Rough figures, taken from calculations and perturbed at random

With approximate DFT-HSE06, we obtain for a vacancy–Si defect pair (v_O–Si_Al) in theta-Al2O3 a binding energy (positive if they attract) (Si_Al(-1) + v_O(0) → Si_Al–v_O(-1)) of 0.88 eV.
Calculations on Si on La's site next to interstitial O in hexagonal La2O3 [P-3m1] with approximate DFT-HSE06 yield a binding energy (positive if they attract) (between neutral defects) of 2.89 eV.
With approximate DFT-HSE06, we obtain for Li on Al's site next to Sc on Al's site in wurtzite AlN [P63mc] a binding energy (positive if they attract) (Fermi level at the conduction band's bottom) of 0.55 eV.
Calculations on a pair made of a substitutional vanadium impurity at the Si site and antisite C on the Si sublattice in 4H-SiC [P63mc] with approximate DFT-HSE06 yield a transition level above valence band (0/-1) of 2.13 eV.
With approximate DFT-HSE06, we obtain for a Li–Sc defect pair (Li_i–Sc_Hf) in monoclinic HfO2 [P21/c] a binding energy (positive if they attract) (Sc_Hf(0) + Li_i(+1) → Sc_Hf–Li_i(+1)) of 0.53 eV.
Calculations on a vacancy–Be defect pair (v_N–Be_Ga) in GaN with approximate DFT-HSE06 yield a binding energy (positive if they attract) (between neutral defects) of 4.39 eV.
Calculations on a Bi–Bi defect pair (Bi_Si–Bi_Si) in Si with approximate DFT-HSE06 yield a binding energy (positive if they attract) (Bi_Si(+1) + Bi_Si(+1) → Bi_Si–Bi_Si(+2)) of -0.27 eV.
Calculations on B on Si's site next to interstitial H in α-quartz SiO2 [P3221] with approximate DFT-HSE06 (remark: B_Si–H_i(-2) is lower with its parts further apart; the host may rearrange around B_Si–H_i(-2)) yield a transition level above valence band (0/-2) of 7.36 eV.
With approximate DFT-HSE06, we obtain for a vacancy–Be defect pair (v_N–Be_B) in zincblende BN (remark: v_N can rearrange into a lower defect) a binding energy (positive if they attract) (Be_B(-1) + v_N(0) → Be_B–v_N(-1)) of 1.23 eV.